Estimated by a model fitted to DFT

When trigonal ZrS2(0001) deposited on tetragonal La2Pd2O5(100) is calculated with surrogate r2SCAN+rVV10, the ideal work of separation (W_sep) is 0.44 J m-2.
We ran surrogate r2SCAN+rVV10 on orthorhombic Sn2S3(001) deposited on monoclinic XeF3(10-1) and found that its ideal work of separation (W_sep) is 0.2 J m-2.